# Approximate values from a learned model (not first-principles results)

| compound | symmetry | case | method | remark | result |
|---|---|---|---|---|---|
| Si/Si₀.₄₃₇₅Ge₀.₅Sn₀.₀₆₂₅ heterojunction grown on Si₀.₆₈₇₅Ge₀.₃₁₂₅(001) | - | - | ML-HSE06 with spin–orbit coupling | this method failed a lab check | valence-band edge of Si above that of Si₀.₄₃₇₅Ge₀.₅Sn₀.₀₆₂₅ -0.6 eV |
| amorphous B₀.₄₇Si₀.₃₉P₀.₁₄O₁.₈₃₅ | - | - | ML-r²SCAN+rVV10 | a learned potential made the glass | ΔE_form -2.7 eV per atom |
| ZnScGaO4 | P4322 | - | ML-r2SCAN | - | ΔE_f -2.6 eV per atom |
| NaYb2F7 | C2 | - | ML-HSE06 | - | ε_inf 2.2 |
| InAl₃P₄ | Cm | P-site vacancy | ML-DD-RSH-CAM | further charges may be stable | E(0/-1) - E_VBM 1.8 eV |
| ScSbTe3 | Pnma | Sn on Sb's site | ML-r²SCAN+rVV10 with HSE06 band edges | further charges may be stable | E(0/-1) - E_VBM 0.0 eV |
| Ca₂Mn₉O₁₃ | P1̄ | - | ML-HSE06 | - | estimated bandgap 1.4 eV |
| amorphous Sb52S35Se13 | - | - | ML-r²SCAN with HSE06's shift | a learned potential made the glass; this method failed a lab check | estimated E_Tauc 0.9 eV |
| MnAs(101̄0)/NaBr(100) contact | - | - | ML-r²SCAN+rVV10 with HSE06 band edges | this method failed a lab check | Schottky barrier Φ_n 3.1 eV |
| amorphous Si₀.₅₅B₀.₂₉H₀.₁₁C₀.₀₅ (2.113 g/cm3) | - | - | ML-r²SCAN+rVV10 | a learned potential made the glass | modulus of elasticity in tension 112 GPa |
| Ag(111)/1L-MoSe₂ junction | - | - | ML-r²SCAN+rVV10 | - | work of separation without relaxation 0.7 J m⁻² |
| Hf₂Pt₉Cu | P4/mmm | (110) slab | ML-r2SCAN | - | work function φ 4.9 eV |
| InP(110) with a Na overlayer | - | - | ML-r2SCAN | - | interfacial energy σ -0.6 J m⁻² |
| LaPd₂B₂ | I4/mmm | (103) slab | ML-RPBE | - | nitrogen adsorption energy calculated with the RPBE functional -1.3 eV |
| PbGe₀.₂₅Hf₀.₇₅O₃/LaSc₀.₅Ga₀.₅O₃ heterojunction grown on SrTiO₃(001) | - | - | an ML model of a dielectric-dependent hybrid with spin–orbit coupling | this method failed a lab check | valence-band edge of PbHf₀.₇₅Ge₀.₂₅O₃ above that of LaGa₀.₅Sc₀.₅O₃ 0.9 eV |
| β-Tl₂TeO₃ | - | neutral O-site vacancy, O-rich | ML-r²SCAN+U | - | formation energy E_f 2.6 eV |
| amorphous Al₀.₅₁B₀.₂₅Si₀.₁₄Mg₀.₁OxNy (N/(N+O) = 0.06) | - | - | ML-r2SCAN | a learned potential made the glass | static relative permittivity ε_r 6.8 |
| monolayer Bi2Se3 on NbS2 | - | - | ML-r²SCAN+rVV10 | - | work of separation without relaxation 0.3 J m⁻² |
| Sn₅Pt₆ | Cmmm | - | ML-r2SCAN | - | G 45 GPa |
| TaC(100)/1L-HfSe₂ junction | - | - | ML-r²SCAN+rVV10 | - | work of separation without relaxation 0.9 J m⁻² |
| Ag3VO4 | C2/c | neutral Ag vacancy, Ag-rich | ML-r2SCAN | - | formation energy E_f 0.7 eV |
| a-Ba₀.₇Zr₀.₃O₁.₃/GaN interface | - | - | ML-r²SCAN with hybrid band edges | a learned potential made the glass; this method failed a lab check | conduction-band edge of Ba₀.₇Zr₀.₃O₁.₃ above that of GaN 1.4 eV |
| CsSc₂S₄ | P1̄ | - | ML-HSE06, on the structure from r²SCAN+rVV10 | - | ε_∞ (HSE06) 5.0 |
| NbS₂/1L-ZrS₂ junction | - | - | ML-r²SCAN+rVV10 | - | work of separation without relaxation 0.3 J m⁻² |